AlRuFeMn (No. 216) was studied in ML-r2SCAN, where its plasma frequency equals 1.98 eV.

Within ML-r2SCAN, CoRh$_6$Fe (No. 140) is found to have a plasma frequency of 4.40 eV.